BaAgCu3 (Fmm2) / ML-r2SCAN / Drude plasma energy (maximum over directions) 4.18 eV
CaCoSi2Ni4Pt8 (R3m) / ML-r2SCAN / Drude plasma energy (maximum over directions) 3.65 eV
InBi2Ir3PdO12 (P3m1) / ML-r2SCAN / Drude plasma energy (maximum over directions) 1.57 eV
ClRhPd2Zn4 (R-3m) / ML-r2SCAN / Drude plasma energy (maximum over directions) 5.10 eV
Zn7P3 (R3m) / ML-r2SCAN+rVV10 / Drude plasma energy (maximum over directions) 3.94 eV
Ni3W8O24 (Pmm2) / ML-r2SCAN+U / Drude plasma energy (maximum over directions) 3.20 eV
Ti3Pd2Al (P2/m) / ML-r2SCAN / Drude plasma energy (maximum over directions) 3.82 eV
LaMnGa (P-62m) / ML-r2SCAN / Drude plasma energy (maximum over directions) 1.93 eV